Crystal & Space group & System & Method & Result \\
\hline
Hf (hafnium) & P63/mmc & dilute limit of Sb doping & ML-r²SCAN & solution energy relative to the elemental solute -0.86 eV \\
VI4 & P-1 & - & ML-r²SCAN+U+rVV10 & E_f -0.43 eV/atom \\